{"compound": "Mg3Pd2PtIr3", "space_group": "P-62m, #189", "method": "ML-r²SCAN", "bulk over shear modulus": 2.5}
{"compound": "Mg2NiRh", "space_group": "P4/mmm, #123", "method": "ML-r²SCAN", "bulk over shear modulus": 1.8}
{"compound": "LaRh2Ge2", "space_group": "P4/nmm", "method": "ML-r²SCAN", "bulk over shear modulus": 3.1}
{"compound": "BiSnSbO6", "space_group": "P-31c", "method": "ML-r²SCAN", "bulk over shear modulus": 2.2}
{"compound": "HfCrC4", "space_group": "P6_3mc, #186", "method": "ML-r²SCAN", "bulk over shear modulus": 1.7}
{"compound": "PbAl2O4", "space_group": "Ama2, #40", "method": "ML-r²SCAN", "bulk over shear modulus": 1.9}
{"compound": "ordered SnI0.5Br1.5", "space_group": "C222_1, #20", "method": "ML-r²SCAN", "bulk over shear modulus": 1.9}
{"compound": "La7Ce7SmSi8Mo", "space_group": "I4/mmm, #139", "method": "ML-r²SCAN", "bulk over shear modulus": 1.8}
{"compound": "MgPt2PdGa", "space_group": "P4/mmm, #123", "method": "ML-r²SCAN", "bulk over shear modulus": 3.0}
{"compound": "K3AuTe2", "space_group": "R-3c", "method": "ML-r²SCAN+rVV10", "bulk over shear modulus": 2.5}
{"compound": "V2GeC", "space_group": "P63/mmc", "method": "ML-r²SCAN", "bulk over shear modulus": 1.8}
{"compound": "LiCuAl2S4", "space_group": "Pmn2_1, #31", "method": "ML-r²SCAN+rVV10", "bulk over shear modulus": 2.2}
{"compound": "IrGa2Al", "space_group": "Cmcm, #63", "method": "ML-r²SCAN", "bulk over shear modulus": 3.3}
{"compound": "MgGaAlSe4", "space_group": "I-4, #82", "method": "ML-r²SCAN+rVV10", "bulk over shear modulus": 1.9}
{"compound": "Ru2LaGe", "space_group": "Fm-3m, #225", "method": "ML-r²SCAN", "bulk over shear modulus": 4.1}
{"compound": "AgCoCrF6", "space_group": "P312, #149", "method": "ML-r²SCAN+U", "bulk over shear modulus": 3.5}
{"compound": "Ca3Ge2O7", "space_group": "Ima2, #46", "method": "ML-r²SCAN", "bulk over shear modulus": 1.8}
{"compound": "V4BS8", "space_group": "F-43m, #216", "method": "ML-r²SCAN", "bulk over shear modulus": 1.4}
{"compound": "MgSi5", "space_group": "P3", "method": "ML-r²SCAN", "bulk over shear modulus": 1.5}
{"compound": "Sc2Ir2CuAu2Zn", "space_group": "P-4m2, #115", "method": "ML-r²SCAN", "bulk over shear modulus": 4.4}
{"compound": "Ni3Sn(PtO4)4", "space_group": "Pm, #6", "method": "ML-r²SCAN+U", "bulk over shear modulus": 1.8}
{"compound": "CaCoTeO6", "space_group": "C2, #5", "method": "ML-r²SCAN+U", "bulk over shear modulus": 2.0}
{"compound": "Hf2RhPd", "space_group": "P4/mmm, #123", "method": "ML-r²SCAN", "bulk over shear modulus": 5.9}
{"compound": "Ta2Zn3Sn2PtW2", "space_group": "P63/mmc", "method": "ML-r²SCAN", "bulk over shear modulus": 2.5}
{"compound": "CrSi", "space_group": "R-3m", "method": "ML-r²SCAN", "bulk over shear modulus": 1.4}
{"compound": "Ca2Rh3Al5", "space_group": "Cmc2_1, #36", "method": "ML-r²SCAN", "bulk over shear modulus": 2.5}
{"compound": "Zn(PF6)F", "space_group": "P-1, #2", "method": "ML-r²SCAN", "bulk over shear modulus": 1.6}
{"compound": "SrGa13", "space_group": "Fm-3c, #226", "method": "ML-r²SCAN", "bulk over shear modulus": 2.5}
{"compound": "HoGa3", "space_group": "Pm-3m, #221", "method": "ML-r²SCAN", "bulk over shear modulus": 1.8}
{"compound": "Pd5ScTe", "space_group": "P4/mmm", "method": "ML-r²SCAN", "bulk over shear modulus": 3.4}
{"compound": "Ba2BiZn", "space_group": "R3m, #160", "method": "ML-r²SCAN+rVV10", "bulk over shear modulus": 2.2}
{"compound": "HfZrAs2", "space_group": "R-3m", "method": "ML-r²SCAN", "bulk over shear modulus": 1.9}